Calculated results with some random noise added

diamond-cubic Ge, substitutional nitrogen complexed with fluorine at an interstitial site by approximate HSE06 => binding energy (positive if they attract) (between neutral defects) 1.58 eV
monoclinic Ga2O3, fluorine-on-oxygen substitution complexed with a hafnium-on-gallium substitution by approximate HSE06 => binding energy (positive if they attract) (Fermi level at mid-gap) -0.63 eV
wurtzite GaN (#186), lithium-on-gallium substitution complexed with a tin-on-gallium substitution by approximate HSE06 => binding energy (positive if they attract) (Li_Ga(-2) + Sn_Ga(+1) → Li_Ga–Sn_Ga(-1)) 1.17 eV
wurtzite AlN (P63mc), Be on Al's site next to Mg on Al's site by approximate HSE06 => binding energy (positive if they attract) (Be_Al(0) + Mg_Al(-1) → Be_Al–Mg_Al(-1)) -0.35 eV